Surrogate-model predictions

{"formula": "cubic BN", "case": "(Ag_B–Na_B) defect complex", "xc": "ML-estimated DFT-HSE06", "binding energy (positive if they attract) (Ag_B(-2) + Na_B(-2) → Ag_B–Na_B(-4)) [eV]": -1.5}
{"formula": "wurtzite BeO", "case": "diffusion of the Te_O-V_O complex, +2 charge state", "xc": "estimated DFT-r2SCAN", "migration barrier [eV]": 4.15}
{"formula": "Si-I", "case": "(Ag_Si–Ni_i) defect complex", "xc": "estimated DFT-HSE06", "remark": "shallow levels aren't counted", "transition level above valence band (+1/0) [eV]": 0.2}
{"formula": "wurtzite GaN", "sg": "P63mc", "case": "interstitial Be next to interstitial Cl", "xc": "estimated DFT-HSE06", "binding energy (positive if they attract) (Be_i(+2) + Cl_i(0) → Be_i–Cl_i(+2)) [eV]": 0.57}
{"formula": "wurtzite AlN", "case": "migration of the hafnium interstitial, +1 charge state", "xc": "ML-predicted DFT-r2SCAN", "migration barrier [eV]": 1.75}
{"formula": "hexagonal La2O3", "sg": "P-3m1", "case": "C on O's site next to Y on La's site", "xc": "ML-DFT-HSE06", "binding energy (positive if they attract) (C_O(-2) + Y_La(0) → C_O–Y_La(-2)) [eV]": 0.14}
{"formula": "diamond-cubic Ge", "sg": "Fd-3m", "case": "F on Ge's site next to Ga on Ge's site", "xc": "ML-predicted DFT-HSE06", "remark": "shallow levels aren't counted", "transition level below conduction band (+1/0) [eV]": 0.36}
{"formula": "ZrSiO4", "sg": "I41/amd", "case": "(Ba_Zr–C_O) defect complex", "xc": "estimated DFT-HSE06", "remark": "shallow levels aren't counted", "transition level above valence band (0/-1) [eV]": 3.86}